Fe₀.₀₅Rh₀.₉₅'s ML-estimated tensile modulus is 338 GPa.